Surrogate-model predictions

## monoclinic HfO2, interstitial Mn (Mn_i) diffusion, net charge 0
ML-DFT (r2SCAN) results
migration barrier: 2.61 eV

## 4H-SiC, interstitial Mn (Mn_i) diffusion, singly positive
ML-estimated hybrid DFT (HSE06) results
migration barrier: 3.37 eV